Surrogate-model predictions for known or invented materials

formula & symmetry & functional & remark & result \\
\hline
sodium protactinium iron oxide (Na2PaFeO6) & P2_1/c, monoclinic & ML-hybrid DFT (HSE06) & - & estimated energy gap 2.1 eV \\
ordered In0.875Ga0.125As & F-43m, cubic & ML-DFT (r2SCAN) & - & average lattice thermal conductivity κL at room temperature without isotope scattering (Boltzmann transport equation, r2SCAN) 18 W/(m K) \\
amorphous SiO2/HfO2 with a mixed-oxide dipole layer (50% Ge, 50% Tl, 3.6×10¹⁴ cations/cm²) & - & ML-DFT (r2SCAN) & a learned potential made the glass; this method failed a lab check; the HfO2 is largely crystalline & threshold voltage shift -0.81 V \\
Tm-In-Ti compound TmIn2Ti & P6_3/mmc, hexagonal & ML-DFT (r2SCAN) & - & G 45 GPa \\